Estimated by a model fitted to DFT

{"formula": "rutile GeO2", "case": "-3 state of Sb on the Ge site paired with a Ge vacancy", "xc": "surrogate r2SCAN", "migration barrier [eV]": 3.04}
{"formula": "SiO₂", "sg": "P3₂21", "case": "diffusion of interstitial vanadium, α-quartz, q=+3", "xc": "ML-predicted r2SCAN", "migration barrier [eV]": 0.64}
{"formula": "Si", "sg": "Fd-3m", "case": "vacancy-mediated Sb_Si (V_Si partner), q = 0, diamond-cubic", "xc": "surrogate r2SCAN", "rate-limiting migration barrier [eV]": 1.32}
{"formula": "InGaAs2", "sg": "P-4m2", "case": "Ru_i in the +1 charge state, ordered zinc-blende", "xc": "ML-HSE06", "activation energy for migration [eV]": 0.69}
{"formula": "ZnS", "sg": "F-43m", "case": "Se_i in charge state -2, zinc-blende", "xc": "surrogate HSE06", "hopping barrier for long-range diffusion [eV]": 1.24}
{"formula": "Si2N2O", "sg": "Cmc21", "case": "interstitial Ag diffusion, orthorhombic, charge -1", "xc": "surrogate r2SCAN", "diffusion barrier [eV]": 0.44}
{"formula": "MoS2", "case": "W atom at an interstitial site carrying total charge +6, bulk 2H", "xc": "estimated r2SCAN", "migration energy [eV]": 1.63}
{"formula": "zinc-blende ZnSe", "case": "interstitial Sr with charge +2", "xc": "ML-HSE06", "migration barrier [eV]": 1.19}